Learned estimates of DFT results for real and hypothetical materials

Crystal & Theory & Mass density (ρ) [g/cm3] \\
\hline
amorphous Sb33Se61Si6 & an ML model of a learned potential & 4.81 \\
amorphous Ta0.67Sc0.33O2.17 & an ML model of a learned potential & 6.09 \\
amorphous Sb8Ge14Se61Te17 & an ML model of a learned potential & 4.59 \\
amorphous La0.47Si0.39Al0.14O1.695 & an ML model of a learned potential & 4.52 \\
amorphous Ti0.43Ta0.41Al0.16OxNy (N/(N+O) = 0.36) & an ML model of a learned potential & 5.83 \\
amorphous Sr0.46Si0.37Ta0.17O1.625 & an ML model of a learned potential & 4.48 \\
amorphous As39Ga9Ge4Te48 & an ML model of a learned potential & 5.20 \\
amorphous Ge48Sb31Te21 & an ML model of a learned potential & 5.49 \\
amorphous Si0.57Y0.29Al0.14O1.785 & an ML model of a learned potential & 3.19 \\
amorphous Se82Ta18 oxynitride with 29% N & an ML model of a learned potential & 4.55 \\
amorphous Ga0.7Mg0.27Ti0.03O1.38 & an ML model of a learned potential & 3.96 \\
amorphous Sc0.53Si0.36La0.11O1.68 & an ML model of a learned potential & 3.66 \\
amorphous Ti55Si39Ta6 oxynitride with 40% N & an ML model of a learned potential & 4.03 \\
amorphous Ge23Se67Te10 & an ML model of a learned potential & 4.13 \\
amorphous Si0.57Sr0.34Y0.09OxNy (N/(N+O) = 0.4) & an ML model of a learned potential & 3.65 \\
amorphous As29Ga40Ge31 & an ML model of a learned potential & 4.86 \\
amorphous As15Ga6S64Te15 & an ML model of a learned potential & 3.30 \\
amorphous Ga24Se57Si19 & an ML model of a learned potential & 3.93 \\
amorphous Al0.57Si0.43OxNy (N/(N+O) = 0.4) & an ML model of a learned potential & 2.86 \\
amorphous As20Ge23Si13Te44 & an ML model of a learned potential & 4.86 \\
amorphous Sc0.52La0.38Si0.1O1.55 & an ML model of a learned potential & 4.80 \\
amorphous In18Sb8Te74 & an ML model of a learned potential & 5.83 \\
amorphous Si77Y13Mg10 oxynitride with 10% N & an ML model of a learned potential & 2.77 \\
amorphous Sc0.55Si0.45OxNy (N/(N+O) = 0.4) & an ML model of a learned potential & 3.39 \\